ZrGa2 contact to CdS(0001) by ML-r²SCAN → specific interface energy γ_i -0.16 J m⁻²
Nb5Si3 on Ga2AsSb(001) by ML-r²SCAN → specific interface energy γ_i 1.10 J m⁻²
NiGe on Ga2AsP(001) by ML-r²SCAN → specific interface energy γ_i 1.15 J m⁻²
Pb contact to AlSb(001) by ML-r²SCAN → specific interface energy γ_i 0.48 J m⁻²
LaCu2 contact to Ge(110) by ML-r²SCAN → specific interface energy γ_i -1.07 J m⁻²
RhTe on Ge(110) by ML-r²SCAN → specific interface energy γ_i 0.17 J m⁻²
VGe2 contact to CdTe(001) by ML-r²SCAN → specific interface energy γ_i 1.12 J m⁻²
NbIr3 on Cd2SeTe(001) by ML-r²SCAN → specific interface energy γ_i 1.46 J m⁻²
Er3Si5 contact to BAs(001) by ML-r²SCAN → specific interface energy γ_i 0.21 J m⁻²
Sc3CoC4 contact to AlN(10-10) by ML-r²SCAN → specific interface energy γ_i 1.80 J m⁻²
Ru2Si contact to Ge(001) by ML-r²SCAN → specific interface energy γ_i 0.80 J m⁻²
TaPt2 contact to AlGaN2(0001) by ML-r²SCAN → specific interface energy γ_i 1.95 J m⁻²